# Values estimated by a neural network for possibly hypothetical materials (not calculations)

## interface between PdIn and diamond (001)
ML-r²SCAN with HSE06 band edges results
remark: this method failed a lab check
Ec − EF at the interface: 4.51 eV

## Au5Sn on H-terminated diamond(111)
ML-r²SCAN with HSE06 band edges results
remark: this method failed a lab check
Ec − EF at the interface: 4.81 eV

## interface between ScCu and F-terminated diamond (111)
ML-r²SCAN with HSE06 band edges results
remark: this method failed a lab check
Ec − EF at the interface: 0.62 eV

## interface between TiOs and 4H-SiC (0001)
ML-r²SCAN with HSE06 band edges results
remark: this method failed a lab check
Ec − EF at the interface: 1.18 eV